TiC(100) contact to single-layer Sb$_2$Te$_3$ by ML-r2SCAN+rVV10 → ideal work of separation (unrelaxed) 0.48 J m⁻²